Estimates, from a fitted model

Columns: ML-estimated hardness [GPa]; ML-estimated thermal conductivity κ [W/(m K)]; ML-estimated volume per atom [Å³ per atom]
Zn0.87Co0.13S: 2.64, 4.41, 19.49
Re0.82Fe0.18: 8.1, 26.2, 14.07
Ag3TeSe4: 1.17, 2.90, 23.9
Ta0.95Fe0.05: 3.17, 26.1, 17.77
Ru0.95Fe0.05 (No. 194): 3.77, 73, 13.55
Cs4C9S9 (No. 2): 1.21, 1.35, 25.1
Co0.6Ni0.4As: 5.7, 12.3, 13.76
Er2Ta2Fe2B15: 25.3, 20.8, 9.30